Approximate values from a learned model for materials that may not exist (not simulated directly):

| compound | symmetry | method | remark | result |
|---|---|---|---|---|
| tetragonal YPS | P4/nmm, no. 129 | ML-r2SCAN meta-GGA | - | ε_2^inter(0.5 eV) 2.55 |
| a-Ge14As9Sb12Se65 | - | ML-r²SCAN+rVV10 | a learned potential made the glass | ⟨CN⟩ 2.5 |
| tetragonal CaSr2CdF8 | I-4m2, no. 119 | ML-r²SCAN shifted to the HSE06 gap | - | n(0) 1.490 |
| Cs2AlTl9Cl22 | C2/c | ML-r²SCAN+rVV10 | - | effective hole mass for density of states calculations 6.3 mₑ |